Estimated by a model fitted to DFT

[estimated r2SCAN+rVV10] P63/mmc LaSeF(0001) on F-43m InP(111)A: separation work = 0.94 J/m2
[estimated r2SCAN+rVV10] Im-3m V(110) on P63/mmc NiSb(0001): separation work = 4.25 J/m2
[estimated r2SCAN+rVV10] film of cubic Ta3Al2C(100) on cubic Nb3Al2C(100): separation work = 5.02 J/m2
[estimated r2SCAN+rVV10] In(101) on InTaO4(−111) (wolframite structure) (remark: this method failed a lab check: a work of adhesion's change between two substrates): ideal work of separation (W_sep) = 0.71 J/m2